These calculated values have been blurred a little, so none is exact.

The table lists the approximate DFT (r2SCAN) upper bound for the barrier height of long-range 3-D migration for F interstitial migration in anatase titanium dioxide (I4<sub>1</sub>/amd, No. 141, q = +1) (remark: At the highest saddle the closed shell isn't the lowest electronic state) as about 2.80 eV.
Note that the approximate DFT (r2SCAN) pair binding energy for La<sub>Zr</sub> (q = -1) + N<sub>O</sub> (q = +1) -> (La<sub>Zr</sub>–N<sub>O</sub>) (q = 0) (positive if bound) for La on Zr's site next to N on O's site in monoclinic ZrO2 (P21/c) is about 0.5 eV.
Estimated metastable charge-state transition level (5+/4+) referenced to the VBM for a N substitutional on O adjacent to the H interstitial in o-hafnium oxide (Pca2<sub>1</sub>, No. 29) (approximate DFT (r2SCAN)): 0.3 eV.
Going by approximate hybrid DFT (HSE06), the pair binding energy for F<sub>O</sub> (q = +1) + N<sub>O</sub> (q = -1) -> (F<sub>O</sub>–N<sub>O</sub>) (q = 0) (positive if bound) for a F substitutional on O adjacent to a N substitutional on O in wurtzite zinc oxide (P6<sub>3</sub>mc, No. 186) should be about 1.01 eV.
The entry for an oxygen divacancy in o-hafnium oxide (Pca2<sub>1</sub>, No. 29) records the approximate hybrid DFT (HSE06) charge-state transition level (+/0) referenced to the VBM as 3.8 eV.
The value we adopt for the approximate HSE06 with spin–orbit coupling ΔE<sub>v</sub> (GaAs relative to GaAs<sub>0.25</sub>P<sub>0.75</sub>) of GaAs/GaAs0.25P0.75 on GaAs(001) is -0.2 eV.
Estimated ΔE<sub>c</sub> (In<sub>2</sub>Se<sub>3</sub>-oct relative to MoS<sub>2</sub>) for In2Se3-oct/MoS<sub>2</sub> bilayer (approximate r²SCAN+rVV10 with HSE06 band edges): -1.3 eV.
We report the approximate r²SCAN (VASP, relaxed, k points: 6) change in electron barrier height (ΔΦ<sub>B</sub>,n) for As for Si in plane 3 (site 1, with 4 Si as neighbours) at a contact of amorphous Co0.50Si0.50 on Si, sample 2 as about -0.64 eV.
For C interstitial migration in garnet YAG (Ia-3d, No. 230, q = -2), the three-dimensional migration energy at the approximate hybrid DFT (HSE06) level of theory is 1.07 eV.
Here the pair binding energy for E<sub>F</sub> at the VBM (positive if bound) for a cadmium divacancy in zinc-blende cadmium telluride (remark: v_Cd–v_Cd(0) can rearrange into a lower defect; the host may rearrange around v_Cd–v_Cd(0); v_Cd–v_Cd can rearrange into a lower defect) is given by approximate hybrid DFT (HSE06) as 1.60 eV.
As for Pna21 CdP2(100) on R-3m Ba3P2O8(01-15), the ΔE<sub>v</sub> (CdP<sub>2</sub> relative to Ba<sub>3</sub>P<sub>2</sub>O<sub>8</sub>) with approximate r²SCAN+rVV10 with HSE06 band edges comes out at about 3.3 eV.
Using approximate hybrid DFT (HSE06), we find that the pair binding energy for E<sub>F</sub> at the CBM (positive if bound) for a Ga vacancy adjacent to the Li interstitial in cubic gallium arsenide (remark: the atom fills the vacancy; v_Ga can rearrange into a lower defect) is 1.9 eV.
Q: What is the approximate DFT (r2SCAN) partitioning energy (bulk Ge minus bulk Si) for C incorporated on Ge or Si sites at the boundary between the Ge layer and the underlying Si(001) (1.69 x 10^14 cm^-2)? A: about 0.36 eV.
The approximate DFT (r2SCAN) data give the 2D migration barrier in the (0 0 1) plane for La interstitial migration in 4H-silicon carbide (P6<sub>3</sub>mc, No. 186, q = +3) as 2.7 eV.
